Estimates, from a fitted model

For each compound: ML-estimated lattice constant a [Å]; ML-estimated enthalpy of formation ΔH_f [eV/at.]
cubic Sr2ScCoO5 [Pm-3m] = 4.417 -2.84
Nb4SbS8 [P63/mmc] = 6.31 -1.08
tetragonal Sm1.4Si2Mg1.6 [P4/mbm] = 6.77 -0.61
PdBr4 [Pa-3] = 8.92 -0.28
tetragonal Rb(VY)2 [I4/mmm] = 4.185 0.09
cubic Ge2Au0.08Cl0.92 [Fm-3m] = 10.34 -0.39
tetragonal KGa2 [P4/mmm] = 4.927 -0.19
Cd0.23Zn0.77Se [R3m] = 4.047 -0.82